{"formula": "Y2V5Mo3Pd15", "sg": "C2/m", "xc": "ML-r2SCAN meta-GGA", "formation enthalpy [eV/atom]": -0.34}
{"formula": "CaZrxSn1−xO3 (x = 0.5)/SrHfxTi1−xO3 (x = 0.5) interface, pseudomorphic on K0.5Ag0.5Ta0.75Sb0.25O3(001)", "xc": "an ML model of a dielectric-dependent hybrid with spin–orbit coupling", "remark": "this method failed a lab check", "hole barrier from CaZr0.5Sn0.5O3 into SrHf0.5Ti0.5O3 [eV]": -0.48}
{"formula": "ordered Ba3.75Ca0.25OF6", "sg": "Cm", "xc": "ML-r2SCAN meta-GGA", "m_e* [m0]": 0.63}
{"formula": "Ca2AuTaO6", "sg": "P21/m", "xc": "ML-HSEsol", "predicted band gap E_g [eV]": 2.67}
{"formula": "RaAl2O6", "sg": "C2/m", "xc": "ML-r2SCAN+U", "modulus of rigidity (G) [GPa]": 38.0}
{"formula": "Ba2CaBi2", "sg": "P-3m1", "case": "(10-13) facet, from the bulk band edges", "xc": "ML-r2SCAN+rVV10", "ionization potential (IP) [eV]": 2.90}
{"formula": "crystalline NbTaN2 on amorphous ZrO2", "xc": "ML-r2SCAN meta-GGA", "remark": "a learned potential made the glass; this method failed a lab check", "effective workfunction Φ_eff [eV]": 3.89}
{"formula": "RhAuF4", "sg": "P-1", "case": "(0 1 1) facet, from the bulk band edges", "xc": "ML-r2SCAN meta-GGA", "ionization potential (IP) [eV]": 6.83}
{"formula": "La4Sn5Zn2", "sg": "P2/m", "xc": "ML-r2SCAN meta-GGA", "modulus of rigidity (G) [GPa]": 37.5}
{"formula": "Pt3Cu/a-HfO2, with 2 interfacial O atoms per nm²", "xc": "ML-r2SCAN meta-GGA", "remark": "a learned potential made the glass; this method failed a lab check", "effective workfunction Φ_eff [eV]": 5.43}
{"formula": "PbO", "sg": "Pbcm", "case": "Bi(Pb), in the growth that favours it most", "xc": "ML-r2SCAN+rVV10 with HSE06 band edges", "remark": "further charges may be stable", "ΔH_f (E_F = E_VBM + E_g/2) [eV]": -0.29}
{"formula": "single-layer phosphorene/VN(100)", "xc": "ML-r2SCAN+rVV10", "unrelaxed work of separation W_sep [J m-2]": 0.83}
{"formula": "La5Ga6", "sg": "P63/mcm", "case": "(10-10) surface", "xc": "an ML model of the study of adsorption in HSE06+D4 (starting from r2SCAN's structures)", "HSE06+D4 adsorption energy of hydrogen [eV]": -0.88}
{"formula": "Sc4RhH4", "sg": "I4/m", "xc": "ML-r2SCAN meta-GGA", "electrical resistivity at 300 K [μΩ·cm]": 36.5}
{"formula": "SiC(110) [F-43m] deposited on triclinic HfZrO4(101) [baddeleyite (-101)]", "xc": "ML-r2SCAN+rVV10", "remark": "this method failed a lab check", "work of interfacial separation [J m-2]": 2.34}
{"formula": "film of TiN(001) on LaScO3(100) (orthorhombic perovskite structure)", "xc": "ML-r2SCAN+rVV10 with HSE06 band edges", "n-SBH [eV]": 1.63}
{"formula": "GeSi4Cl2", "sg": "P-3m1", "xc": "ML-HSE06 hybrid DFT", "predicted band gap E_g [eV]": 1.34}
{"formula": "ZnMg2TeO6", "sg": "P1", "xc": "ML-r2SCAN meta-GGA", "remark": "without LO-TO splitting", "highest-frequency Γ mode without LO–TO splitting [cm^-1]": 721}
{"formula": "crystalline PtW on amorphous Al2O3", "xc": "ML-r2SCAN meta-GGA", "remark": "a learned potential made the glass", "unrelaxed work of separation [J m-2]": 2.37}
{"formula": "SnSc", "sg": "P2_1", "xc": "ML-r2SCAN meta-GGA", "formation enthalpy [eV/atom]": -0.65}
{"formula": "Cs2SiSe4", "sg": "C2/m", "xc": "ML-r2SCAN and r2SCAN+rVV10", "static dielectric constant κ": 6.7}
{"formula": "Na3VO3S", "sg": "P21/m", "case": "F on S's site", "xc": "ML-HSE06 hybrid DFT", "remark": "further charges may be stable", "(0/1+) charge transition level above the VBM [eV]": 2.56}
{"formula": "Zr6Ge2Si", "sg": "P-62m", "xc": "ML-DFT (PBEsol)", "predicted band gap E_g [eV]": 0.00}
{"formula": "ordered ScAs0.5P0.5", "sg": "P6_3/mmc", "xc": "ML-r2SCAN meta-GGA", "Drude plasma energy ħΩ_p [eV]": 2.45}